At the ML-r²SCAN+rVV10 with HSE06 band edges level, a fluorine-for-selenium substitution in Zn2TeSe in P3m1 (in the growth that favours it most) (remark: further charges may be stable) shows a formation energy with the Fermi level at midgap of 1.41 eV.